ML estimates for possibly hypothetical materials (not calculations):

ML-r²SCAN+rVV10 predicts that monolayer MoSe2 on CoSi2(110) has a unrelaxed work of separation of 0.66 J/m².
ML-r²SCAN+rVV10 gives monolayer SnSe2/NiAl(110) a unrelaxed work of separation of 4.49 J/m².
ML-r²SCAN+rVV10 gives monolayer HfSe2 on Ni(111) a unrelaxed work of separation of 1.13 J/m².
ML-r²SCAN+rVV10 gives monolayer SnSe/NiSi2(111) a unrelaxed work of separation of 0.98 J/m².
ML-r²SCAN+rVV10 predicts that monolayer MoSe2/V(110) has a unrelaxed work of separation of 1.80 J/m².
ML-r²SCAN+rVV10 gives monolayer WS2 on Ag(100) a unrelaxed work of separation of 0.68 J/m².
ML-r²SCAN+rVV10 gives monolayer PtS2/Sn(101) a unrelaxed work of separation of 0.48 J/m².
ML-r²SCAN+rVV10 predicts that monolayer InSe on TiTe2 has a unrelaxed work of separation of 0.25 J/m².
ML-r²SCAN+rVV10 gives monolayer Sb2Te3/Sc(10-10) a unrelaxed work of separation of 5.07 J/m².
ML-r²SCAN+rVV10 predicts that monolayer SnO/Nb(100) has a unrelaxed work of separation of 2.25 J/m².
ML-r²SCAN+rVV10 predicts that monolayer PdSe2/Pt(111) has a unrelaxed work of separation of 1.78 J/m².
ML-r²SCAN+rVV10 gives monolayer ZrS3 on Ti2CCl2 a unrelaxed work of separation of 0.28 J/m².
ML-r²SCAN+rVV10 gives monolayer WS2/NiSi2(110) a unrelaxed work of separation of 0.36 J/m².
ML-r²SCAN+rVV10 predicts that monolayer WSSe (Se side down) on Al(111) has a unrelaxed work of separation of 0.38 J/m².
ML-r²SCAN+rVV10 gives monolayer ZrS2 on Ti3C2Cl2 a unrelaxed work of separation of 0.25 J/m².
ML-r²SCAN+rVV10 predicts that monolayer GaS/ZrSiSe has a unrelaxed work of separation of 0.25 J/m².
ML-r²SCAN+rVV10 predicts that monolayer MoS2/Hf(10-10) has a unrelaxed work of separation of 3.59 J/m².
ML-r²SCAN+rVV10 predicts that monolayer BiOI/Pd(111) has a unrelaxed work of separation of 0.88 J/m².
ML-r²SCAN+rVV10 predicts that monolayer WSi2N4 on Ta(110) has a unrelaxed work of separation of 0.34 J/m².
ML-r²SCAN+rVV10 gives monolayer TiS3/IrO2(110) a unrelaxed work of separation of 1.40 J/m².
ML-r²SCAN+rVV10 gives monolayer ZrNCl/Ni(100) a unrelaxed work of separation of 0.54 J/m².
ML-r²SCAN+rVV10 predicts that monolayer WSi2N4/RhTe2 has a unrelaxed work of separation of 0.29 J/m².
ML-r²SCAN+rVV10 gives monolayer SnS2/W(111) a unrelaxed work of separation of 7.79 J/m².
ML-r²SCAN+rVV10 predicts that monolayer BiOBr on Cu(100) has a unrelaxed work of separation of 0.50 J/m².
ML-r²SCAN+rVV10 predicts that monolayer HfSe2/ZrSiS has a unrelaxed work of separation of 0.27 J/m².
ML-r²SCAN+rVV10 gives monolayer ZrSe3/ZrC(100) a unrelaxed work of separation of 1.00 J/m².
ML-r²SCAN+rVV10 predicts that monolayer MoTe2/Pb(111) has a unrelaxed work of separation of 0.43 J/m².
ML-r²SCAN+rVV10 gives monolayer ZrSe2/CuZn(110) a unrelaxed work of separation of 0.69 J/m².
ML-r²SCAN+rVV10 gives monolayer phosphorene/Zr(0001) a unrelaxed work of separation of 5.20 J/m².
ML-r²SCAN+rVV10 predicts that monolayer SnSe2/Au(100) has a unrelaxed work of separation of 0.96 J/m².
ML-r²SCAN+rVV10 gives monolayer PbI2/Cr(110) a unrelaxed work of separation of 2.32 J/m².
ML-r²SCAN+rVV10 gives monolayer WSSe (S side down)/IrTe2 a unrelaxed work of separation of 0.31 J/m².